amorphous Ge$_{0.43}$Sb$_{0.29}$Se$_{0.28}$ by ML-r2SCAN+rVV10 (remark: a learned potential made the glass) -> ΔE$_{form}$ 0.0 eV atom⁻¹
amorphous Nb$_{0.29}$Ta$_{0.17}$P$_{0.54}$ by ML-r²SCAN (remark: a learned potential made the glass) -> ΔE$_{form}$ -0.6 eV atom⁻¹
amorphous Nb$_{0.81}$Te$_{0.11}$Al$_{0.08}$O$_{2.37}$ by ML-r2SCAN+rVV10 (remark: a learned potential made the glass) -> ΔE$_{form}$ -2.7 eV atom⁻¹
amorphous Co66Mn18Si16 by ML-r²SCAN (remark: a learned potential made the glass) -> ΔE$_{form}$ -0.1 eV atom⁻¹
amorphous Au64Hf19Ti17 oxide by ML-r2SCAN+rVV10 (remark: a learned potential made the glass) -> ΔE$_{form}$ -1.9 eV atom⁻¹
amorphous Ta$_{0.47}$Ti$_{0.3}$Hf$_{0.23}$O$_{2.23}$ by ML-r2SCAN+rVV10 (remark: a learned potential made the glass) -> ΔE$_{form}$ -3.3 eV atom⁻¹
amorphous Hf$_{0.69}$Si$_{0.31}$ (mass density 2.336 g cm⁻³) by ML-r2SCAN+rVV10 (remark: a learned potential made the glass) -> ΔE$_{form}$ -0.3 eV atom⁻¹
amorphous Si$_{0.14}$Te$_{0.38}$S$_{0.48}$ by ML-r2SCAN+rVV10 (remark: a learned potential made the glass) -> ΔE$_{form}$ -0.2 eV atom⁻¹
amorphous Al68Si21Ba7Sr4 oxide by ML-r2SCAN+rVV10 (remark: a learned potential made the glass) -> ΔE$_{form}$ -3.2 eV atom⁻¹
amorphous Si–N (41 at.% Si and 59 at.% N, mass density 2.018 g cm⁻³) by ML-r2SCAN+rVV10 (remark: a learned potential made the glass) -> ΔE$_{form}$ -0.8 eV atom⁻¹
amorphous aluminum zirconium oxynitride (Zr/(Al+Zr) = 0.07, N/(N+O) = 0.17) by ML-r2SCAN+rVV10 (remark: a learned potential made the glass) -> ΔE$_{form}$ -2.9 eV atom⁻¹
amorphous Si$_{0.51}$Al$_{0.4}$La$_{0.09}$O$_{1.76}$ by ML-r2SCAN+rVV10 (remark: a learned potential made the glass) -> ΔE$_{form}$ -3.1 eV atom⁻¹